{"formula": "amorphous Al72Ta17As11 oxide", "xc": "ML-r²SCAN", "remark": "a learned potential made the glass", "estimated band gap (tail states included) [eV]": 3.9}
{"formula": "a-Si0.36La0.33Y0.31O1.68", "xc": "ML-HSE06", "remark": "a learned potential made the glass", "estimated band gap (tail states included) [eV]": 5.5}
{"formula": "a-As0.13Te0.78Se0.09", "xc": "ML-HSE06", "remark": "a learned potential made the glass", "estimated E_gap (excl. tail states) [eV]": 1.2}
{"formula": "amorphous gallium tantalum aluminum oxynitride (Ta/(Ga+Ta+Al) = 0.25, Al/(Ga+Ta+Al) = 0.07, N/(N+O) = 0.14)", "xc": "ML-HSE06", "remark": "a learned potential made the glass", "estimated band gap (tail states included) [eV]": 4.0}
{"formula": "amorphous tellurium scandium oxynitride (Sc/(Te+Sc) = 0.21, N/(N+O) = 0.18)", "xc": "ML-HSE06", "remark": "a learned potential made the glass", "estimated band gap (tail states included) [eV]": 3.1}
{"formula": "amorphous As15Sb9S52Te24", "xc": "ML-HSE06", "remark": "a learned potential made the glass", "estimated E_gap (excl. tail states) [eV]": 1.8}
{"formula": "a-Ge0.26Sb0.15Te0.13Se0.46", "xc": "ML-HSE06", "remark": "a learned potential made the glass", "estimated E_gap (excl. tail states) [eV]": 1.8}
{"formula": "amorphous silicon lanthanum aluminum oxynitride (La/(Si+La+Al) = 0.23, Al/(Si+La+Al) = 0.23, N/(N+O) = 0.18)", "xc": "ML-HSE06", "remark": "a learned potential made the glass", "estimated band gap (tail states included) [eV]": 4.6}
{"formula": "amorphous Sb33Te67", "xc": "ML-r2SCAN+D3", "remark": "a learned potential made the glass", "estimated E_gap (excl. tail states) [eV]": 0.9}
{"formula": "amorphous Al52La31Ta17 oxide", "xc": "ML-r²SCAN", "remark": "a learned potential made the glass", "estimated band gap (tail states included) [eV]": 4.2}
{"formula": "amorphous Ge27Si8Se65", "xc": "ML-r2SCAN+D3", "remark": "a learned potential made the glass", "estimated E_gap (excl. tail states) [eV]": 1.7}
{"formula": "a-Al0.55La0.23Ti0.22O1.61", "xc": "ML-r²SCAN", "remark": "a learned potential made the glass", "estimated band gap (tail states included) [eV]": 3.5}